* Be2ZnSrF8 in C2/m: ML-r2SCAN hole mass 8 m0
* Zn2CdMgO4 in Pm: ML-r2SCAN hole mass 1.9 m0
* B2OS2 in P63/mmc: ML-r2SCAN hole mass 1.0 m0
* Li2PdS2O8 in P-1: ML-r2SCAN hole mass 8 m0
* Si12H8Ta2O7S in Cc: ML-r2SCAN+rVV10 hole mass 4 m0
* C17H23NO4 in P1: ML-r2SCAN hole mass 13 m0
* VAg3Se4 in P-43m: ML-r2SCAN hole mass 0.7 m0
* BiCuBaTe3 in Cm: ML-r2SCAN+rVV10 hole mass 0.8 m0
* Ni3Cr5Te3P2O25 in I41/acd: ML-r2SCAN+U hole mass 11 m0
* H16Pt3C8SeCl8 in P-1: ML-r2SCAN+rVV10 hole mass 9 m0
* NbRa3As3O in Pnma: ML-r2SCAN+rVV10 hole mass 1.1 m0
* GaSbO4 in Pnc2: ML-r2SCAN+rVV10 hole mass 2.9 m0